Using PrGa₁.₂Si₀.₈? Its ML-estimated electron work function is 3.70 eV.
Sr₂BeTeO₆, ML-estimated highest Raman-active frequency: 910 cm⁻¹ (RT)
Does anyone have the ML-estimated heat of formation of ZnDy₄NiO₈ handy?
It's -3.2 eV/atom.
In the case of Pt₀.₈Ni₀.₂, the room-temperature ML-estimated modulus of compression is 205 GPa.